Machine-learning estimates, not calculations

We ran ML-predicted HSE on the Li interstitial paired with Ti replacing Si in beta-Si₃N₄ and found that its E_bind for Fermi level at the valence band maximum (isolated defects minus complex) is 0.18 eV.
When Sc replacing Zn paired with N replacing O in wurtzite ZnO (P6₃mc) is calculated with ML-estimated HSE, the E_bind for Fermi level at the valence band maximum (isolated defects minus complex) is -1.41 eV.
We ran ML-HSE on the O interstitial paired with the Be interstitial in wurtzite GaN and found that its E_bind for Beᵢ⁺² + Oᵢ⁰ -> (Beᵢ–Oᵢ)⁺² (isolated defects minus complex) is 0.81 eV.
When a Ga-site vacancy paired with Na replacing Ga in monoclinic Ga₂O₃ is calculated with ML-estimated HSE, the E_bind for Na_Ga⁻² + V_Ga⁻¹ -> (Na_Ga–V_Ga)⁻³ (isolated defects minus complex) is -0.19 eV.